{"formula": "Si3GeAs4O14", "sg": "C2", "xc": "ML-r2SCAN", "effective mass (holes) [m_e]": 7.1}
{"formula": "K2UBr2Cl4", "sg": "C2/m", "xc": "ML-r2SCAN+U", "effective mass (holes) [m_e]": 15.6}
{"formula": "Ti3Zn3Si2Ge2S9O44", "sg": "P-42m", "xc": "ML-r2SCAN", "effective mass (holes) [m_e]": 8.6}
{"formula": "C22H32N12O10Mg", "sg": "P-1", "xc": "ML-r2SCAN+rVV10", "effective mass (holes) [m_e]": 12.8}
{"formula": "YRhS3", "sg": "Pnma", "xc": "ML-r2SCAN", "effective mass (holes) [m_e]": 1.06}
{"formula": "InAl(GdO3)2", "sg": "R-3", "xc": "ML-r2SCAN", "effective mass (holes) [m_e]": 1.54}
{"formula": "AcMgSnBr", "sg": "R-3m", "xc": "ML-r2SCAN+rVV10", "effective mass (holes) [m_e]": 1.66}
{"formula": "zinc iodate", "sg": "P1", "xc": "ML-r2SCAN", "effective mass (holes) [m_e]": 3.8}
{"formula": "CsK2I2Br", "sg": "I4/mmm", "xc": "ML-r2SCAN+rVV10", "effective mass (holes) [m_e]": 2.56}
{"formula": "C8H10Br4O5", "sg": "P-1", "xc": "ML-r2SCAN+rVV10", "effective mass (holes) [m_e]": 7.4}
{"formula": "Hf4MgCd3Se9S3", "sg": "C2/m", "xc": "ML-r2SCAN", "effective mass (holes) [m_e]": 0.71}
{"formula": "K12IBr2ClO4", "sg": "P4/mmm", "xc": "ML-r2SCAN+rVV10", "effective mass (holes) [m_e]": 2.40}
{"formula": "BiAg5S4", "sg": "C2/m", "xc": "ML-r2SCAN", "effective mass (holes) [m_e]": 0.53}
{"formula": "KRbCeH6", "sg": "P4_2nm", "xc": "ML-r2SCAN+rVV10", "effective mass (holes) [m_e]": 3.9}
{"formula": "Ba3Li2In2Ru2O11", "sg": "P2_1/m", "xc": "ML-r2SCAN", "effective mass (holes) [m_e]": 9.6}
{"formula": "Sb4Se5S", "sg": "P31m", "xc": "ML-r2SCAN+rVV10, averaged at 300 K", "average hole effective mass [m_e]": 0.49}
{"formula": "RbZnSnCl6", "sg": "C2", "xc": "ML-r2SCAN+U+rVV10", "effective mass (holes) [m_e]": 15.1}
{"formula": "SrAlGa5GeO9", "sg": "P-3m1", "xc": "ML-r2SCAN", "effective mass (holes) [m_e]": 2.15}
{"formula": "AgAuCaSe3", "sg": "Cc", "case": "carriers: holes", "xc": "ML-HSE06 with spin-orbit coupling where it matters, averaged at 300 K, over all directions", "HSE06 mean hole effective mass m_h* [m_e]": 0.70}
{"formula": "CsSeF6", "sg": "R-3m", "xc": "ML-r2SCAN", "effective mass (holes) [m_e]": 23.1}
{"formula": "Rb9Li3Np4U2S18", "sg": "C2/m", "xc": "ML-r2SCAN+rVV10", "effective mass (holes) [m_e]": 8.7}
{"formula": "PbSnTeO6", "sg": "P-31c", "xc": "ML-r2SCAN", "effective mass (holes) [m_e]": 0.71}
{"formula": "Mo2O2(SiO4)(Si2O7)", "sg": "P-1", "xc": "ML-r2SCAN+U", "effective mass (holes) [m_e]": 10.1}
{"formula": "Mg2AlVO6", "sg": "R3", "xc": "ML-r2SCAN", "effective mass (holes) [m_e]": 3.01}